# Learned estimates of DFT results for real and hypothetical materials (not calculations)

With ML-r2SCAN+U, we obtain for the (110) surface of Tm3Al3Mo2O12 (space group Ia-3d) (remark: 4f levels left out) an ionization energy of 4.37 eV.
Calculations on intermetallic ScHfAg6 (space group Pmm2, no. 25) with ML-r2SCAN yield an energy of formation of -0.11 eV/atom.
Calculations on SrMg2In2Sn2 (space group R-3m) with ML-r2SCAN yield an energy of formation of -0.36 eV/atom.
Calculations on Cu2Si6Ge3P6Pd4Pt4 (space group R3m, no. 160) with ML-r2SCAN yield a bulk modulus of 139 GPa.
Calculations on RaLa(YO3)2 (space group I4/mmm, no. 139) with ML-r2SCAN (remark: without LO-TO splitting) yield a top optical phonon of 604 cm-1.
With ML-r2SCAN, we obtain for amorphous Si47Ta30Al23 oxynitride with 35% N (remark: a learned potential made the glass) a formation energy of -2.21 eV/atom.
Calculations on the (100) surface plane of calcium lanthanum indium carbide CaLa2InC (space group P2/m, no. 10) with ML-r2SCAN yield a work function of 2.68 eV.
Calculations on amorphous Y52Fe24Si24 oxide with ML-r2SCAN (remark: a learned potential made the glass) yield a static dielectric constant of 14.2.